{"compound": "rhombohedral LiNb₂O₄H", "space_group": "R3̄m", "method": "ML-r²SCANh", "estimated band gap [eV]": 2.08}
{"compound": "TiSi₂(010) (Cmcm) covered by cubic TiC(100), coincidence cell 2", "method": "ML-r²SCAN+rVV10", "remark": "this method failed a lab check", "interface separation energy [J/m2]": 2.71}